Estimated by a model fitted to DFT

Task: estimate the estimated r²SCAN+rVV10 result for Bi₂MgO₆ (100) with a KAlF₄ (001) overlayer.
Answer: work of separation 0.3 J/m²

Q: What does estimated r²SCAN+rVV10 give for Cs (110) with a Co₂MnSi (110) overlayer?
A: The work of separation is 1 J/m².